Estimates for ideal, clean interfaces

We ran surrogate r2SCAN+rVV10 on hexagonal Hf₂S(0001)/monoclinic TaAs₂(20-1) and found that its work of separation is 3.96 J/m².
When orthorhombic SrH₂(100)/monoclinic HfSe₃(101) is calculated with surrogate r2SCAN+rVV10, the work of separation is 0.81 J/m².
When cubic ScPt₃(100)/tetragonal LaCuOS(102) is calculated with surrogate r2SCAN+rVV10 (remark: this method failed a lab check: work of separation), the work of separation is 1.81 J/m².
We ran surrogate r2SCAN+rVV10 on bcc Mo(100)/tetragonal CrO₂(100) and found that its work of separation is 3.22 J/m².
We ran surrogate r2SCAN+rVV10 on cubic LaTe(100)/rhombohedral YOF(0001) (remark: this method failed a lab check: work of separation) and found that its work of separation is 0.52 J/m².
We ran surrogate r2SCAN+rVV10 on P42/ncm AuBr(001) on Fm-3m CaF2(110) and found that its work of separation is 0.2 J/m².
We ran surrogate r2SCAN+rVV10 on fcc Pb(110)/η′-Cu₆Sn₅(100) and found that its work of separation is 1.34 J/m².
We ran surrogate r2SCAN+rVV10 on hexagonal PdTe(10-10)/cubic ZrC(100) and found that its work of separation is 1.25 J/m².